However they are worded, all statements below give machine-learned estimates of the named method's results, not calculations or measurements. Some random noise has been added.

System: a substitutional Bi atom at the Si (110) face beneath a layer of WGe<sub>2</sub> (remark: an idealized interface); functional: ML-r2SCAN; best-site segregation energy: -1.3 eV.
Result for Mo at an interstitial site located at the SiGe (110)/Lu boundary (remark: an idealized interface), ML-r2SCAN level, segregation energy (final minus initial energy as the dopant leaves the semiconductor interior for the best interface site): -2.1 eV.
Here the segregation energy (dopant energy at the best interface site minus that inside the semiconductor) for the HfSi<sub>2</sub>/Ge (100) interface with an extra N atom between lattice sites (remark: an idealized interface) is given by ML-r2SCAN as -2.9 eV.
Within the ML-r2SCAN approximation, the bulk-to-interface segregation energy for HfGe<sub>2</sub> (C49) on Si (110) with one As atom in place of a host Si atom at the interface (remark: an idealized interface) takes the value -0.9 eV.
The predicted interface segregation energy (referenced to the dopant inside the semiconductor, negative if the best interface site attracts it) for the Mn interstitial at the buried interface of NbSi<sub>2</sub>-covered SiGe (100) (remark: an idealized interface), using ML-r2SCAN, is -3.5 eV.
ML-r2SCAN+rVV10 puts the relaxed interfacial work of separation for the interface between Ru (0001) and MgO (110) (rock salt structure) containing 2/3 ML of N (remark: this method failed a lab check: a work of adhesion's change between two substrates) at 1.4 J m⁻².
Based on ML-HSE06, the pairing energy for neutral defects (energy cost of separating the pair) for a vacancy–palladium defect pair (Vac_Si–Pdᵢ) in beta-trisilicon tetranitride is estimated at 7.09 eV.
Method: ML-HSE06; property: binding energy of the complex (positive if bound) for neutral pair from neutral constituents; structure: the Zr_i–Zr_Al center in corundum (Al2O3); value: 0.51 eV.
Estimated best-site segregation energy (interface minus semiconductor interior) for Ti<sub>5</sub>Ge<sub>3</sub> on SiGe (110) with an extra Sc atom between lattice sites at the interface (remark: an idealized interface) (ML-r2SCAN): about -2.5 eV.
The ML-HSE06 prediction for the binding energy (positive if they attract) (between neutral defects) of the calcium-molybdenum pair (Ca_Ge–Mo_i) in α-germanium is 2.3 eV.
ML-r2SCAN puts the interfacial work of separation for the W (110)/ZrN (001) (rock salt structure) junction incorporating 4.8 Mn atoms per square nanometre (remark: not checked against measurements) at 3.07 J m⁻².
For the In (101)/TiSi (210) (FeB structure) junction incorporating 7.6e14 atoms/cm² of S (remark: not checked against measurements), ML-r2SCAN gives the work of adhesion (energy per area to part the interface into relaxed surfaces, leaving the impurity where the energy is lower) as about 0.3 J m⁻².
At the ML-HSE06 level, the complex binding energy for neutral pair from neutral constituents (positive = bound) for As on Te's site next to Ti on Cd's site in zinc-blende CdTe (F-43m) is 1.9 eV.
[ML-r2SCAN] The interface segregation energy (referenced to the dopant inside the semiconductor, negative if the best interface site attracts it) for the Sb_Si substitutional defect at an interface site in the YIn<sub>3</sub> (relaxed from COD 1539399)/Si (100) stack (remark: an idealized interface) is -1.6 eV.
Density functional theory with ML-HSE06 puts the attachment energy (one extra neutral interstitial joining a neutral cluster, positive if bound) for a single C3V defect in diamond-cubic Ge (Fd-3m) with an interstitial Co atom attached at 2.5 eV.
The table lists the ML-HSE06 trap binding energy (last interstitial only, all species neutral, positive if trapped) for diamond-cubic Ge containing interstitial Na attached to a monovacancy with three In substituted in its first shell as 1.1 eV.
Modelling a nitrogen–tin defect pair (NP–SnGa) in GaP with ML-HSE06, one finds that the pair binding energy for neutral pair from neutral constituents (energy released on pairing) is 0.79 eV.
Our ML-HSE06 estimate of the binding energy (neutral defects, energy released on pairing) for the Ga(Ge)–Li(Ge) complex in α-germanium is 0.32 eV.
